Machine-learning estimates, not calculations

Crystal  Theory  Remark  Work of separation [J/m²]
P6/mmm VB2(10-12) on Pm-3m ThRh3(100)  ML-r2SCAN+rVV10  -  5.8
CoSi₂(110) [Fm-3m] covered by LaCu₂(10-10) [P6/mmm]  ML-r2SCAN+rVV10  -  3.14
Pm-3m KHgF3(100) on F-43m ScNiSb(100)  ML-r2SCAN+rVV10  -  3.01
Pmn21 Ag3AsS4(010) on R-3m Ca2PI(0001)  ML-r2SCAN+rVV10  -  0.24
Pm-3m CuAu3(111) on P6/mmm HfB2(0001)  ML-r2SCAN+rVV10  -  4.15
Ba(110)/Sr-terminated SrVO₃(001) interface  ML-r2SCAN+rVV10  this method has passed no lab check, and failed one on pairs that react  0.79
Au(111) [Fm-3m] covered by CoGa₃(111) [P4₂/mnm]  ML-r2SCAN+rVV10  -  2.29
BiSe₂(100) [C2/m] covered by Co(0001) [P6₃/mmc]  ML-r2SCAN+rVV10  this method failed a lab check: work of separation  2.32
CuAlO₂(01-12) [R-3m] covered by Cu₃AsS₄(110) [Pmn2₁]  ML-r2SCAN+rVV10  -  0.42
InSb(100) [F-43m] covered by CuNbO₃(110) [C2/m]  ML-r2SCAN+rVV10  -  0.89
P42/mnm CrO2(110) on Fm-3m HgF2(111)  ML-r2SCAN+rVV10  this method failed a lab check: work of separation  1.53
PdCoO₂(0001) [R-3m] covered by Cu₂SnTe₃(101) [Imm2]  ML-r2SCAN+rVV10  -  2.7
Fe(110) [Im-3m] covered by TiN(100) [Fm-3m]  ML-r2SCAN+rVV10  -  2.66
Cu₂O(110) [Pn-3m] covered by NiB(010) [Cmcm]  ML-r2SCAN+rVV10  this method failed a lab check: work of separation  2.02
P4/mmm Sr2Nb5O9(001) on I4/m Ga2Te5(121)  ML-r2SCAN+rVV10  this method failed a lab check: work of separation  1.13
BaNb₄O₆(001) [P4/mmm] covered by SrTl(110) [Pm-3m]  ML-r2SCAN+rVV10  -  1.17
P21/c NdCuS2(001) on R-3m Bi2GeTe4(0001)  ML-r2SCAN+rVV10  -  0.3
Cmcm TaB(001) on P42/nmc HgI2(001)  ML-r2SCAN+rVV10  this method failed a lab check: work of separation  1.49
Fm-3m Co(100) on Pm-3m CsPbF3(100)  ML-r2SCAN+rVV10  this method failed a lab check: work of separation  0.57
SrHfO₃(101) [Pnma] covered by ThRh₃(100) [Pm-3m]  ML-r2SCAN+rVV10  this method failed a lab check: work of separation  2.42
P-3m1 Ti2O(01-11) on R3c BiAlO3(11-20)  ML-r2SCAN+rVV10  this method failed a lab check: work of separation  3.61
P63/mmc RhTe(10-11) on P-3m1 TiSe2(0001)  ML-r2SCAN+rVV10  -  0.76
R3m RbIO3(11-20) on P42/mnm MgF2(100)  ML-r2SCAN+rVV10  -  0.7
MgI₂(0001) [P-3m1] covered by CuAl₂(110) [I4/mcm]  ML-r2SCAN+rVV10  this method failed a lab check: work of separation  0.3